Properties predicted by machine learning for materials that may not exist (not first-principles results)

ML-r2SCAN run on Pd₃Pt₄In₇ (C2/m), (001) facet finished: work function = 4.46 eV
ML-r2SCAN run on In₃AlO (Ama2), (011) facet finished: work function = 4.04 eV
ML-r2SCAN run on ScPtGa₂ (Pnma), (101) facet finished: work function = 3.81 eV
ML-r2SCAN run on CaY₂AgGe (I4/mmm), (114) facet finished: work function = 3.13 eV
ML-r2SCAN run on Y₃PbTe₂ (C2/c), (10-1) facet finished: work function = 3.29 eV
ML-r2SCAN run on Mn₃Au₂Co₂ (Cmmm), (110) facet finished: work function = 4.32 eV
ML-r2SCAN run on LiBiSe (P2₁), (10-1) facet finished: work function = 4.34 eV
ML-r2SCAN+rVV10 run on Sr₂MgAg₃Bi₄ (P-4m2), (001) facet finished: work function = 3.76 eV